Surrogate-model predictions

P6/mmm YSi2 (10-10) deposited on P2_12_12_1 Ag2GeO3 (010) by ML-predicted r2SCAN+rVV10 (remark: this method failed a lab check: work of separation) -> work of separation 2.02 J/m²
Pm-3m TmIn3 (100) deposited on F-43m ScPtSb (110) by ML-predicted r2SCAN+rVV10 (remark: this method failed a lab check: work of separation) -> work of separation 1.92 J/m²